Properties predicted by machine learning for known or invented materials:

With ML-r2SCAN+U, we obtain for SmSiO3 (space group R-3m) (remark: without LO-TO splitting) a highest phonon wavenumber at q = 0 (without LO–TO splitting) of 908 cm⁻¹.
Calculations on CaPd2Cu (space group P4/mmm) with ML-DFT (r2SCAN) yield a shear modulus μ of 37.0 GPa.
With ML-r2SCAN+U, we obtain for MgMnWO6 (space group P4_2nm) an estimated bandgap energy of 1.37 eV.
With ML-DFT (r2SCAN), we obtain for a neutral nickel-site vacancy (VNi) in Mn28Ni (space group I-43m) (Ni-rich regime) an E_f of 1.69 eV.
With ML-TASK, we obtain for Ag2ZnGeTeS3 (space group Pc) an estimated bandgap energy of 1.75 eV.
With ML-r2SCAN+rVV10, we obtain for the (100) facet of Cu2ZnSiSe2Te2 (space group C2) an ionisation energy of 4.70 eV.
With ML-r2SCAN+rVV10, we obtain for amorphous As50Ge21Te29 (remark: a learned potential made the glass) a modulus of elasticity in tension of 27.4 GPa.
Calculations on Ba0.5Sr0.5Sn0.5Ge0.5O3/NaSbO3, pseudomorphic on LSAT(001) with an ML model of a dielectric-dependent hybrid + SOC (remark: this method failed a lab check) yield a band offset CBM(second layer) − CBM(first layer) of -0.10 eV.
Calculations on a chlorine-for-oxygen substitution (ClO) in scandium orthotantalate (ScTaO4) (space group P2/c) (growth conditions most conducive to defect formation) with ML-r2SCAN with HSE06 band edges (remark: further charges may be stable) yield a formation energy with the Fermi level at midgap of 0.86 eV.
Calculations on a neutral manganese-site vacancy (VMn) in manganese silicide (MnSi) (space group P2_13) (Mn-rich regime) with ML-DFT (r2SCAN) yield an E_f of 1.83 eV.
With an ML model of a dielectric-dependent hybrid + SOC, we obtain for La0.5Bi0.5Ga0.25Sc0.75O3/SrZrO3, pseudomorphic on Sr0.5Pb0.5HfO3(001) (remark: this method failed a lab check) a band offset VBM(first layer) − VBM(second layer) of 1.08 eV.
With ML-r2SCAN+rVV10, we obtain for the (001) facet of Na2Tl3Br5 (space group C2/m) a surface energy of 0.23 J m⁻².